Machine-learning estimates (not calculations)

an ML model of the study of adsorption in HSE06+D4 (starting from r2SCAN's structures) gives a (001)-oriented monoclinic Nb$_2$WMoO$_{11}$ surface (P2$_1$/m) an E$_{ads}$(H) from HSE06+D4 of -0.74 eV.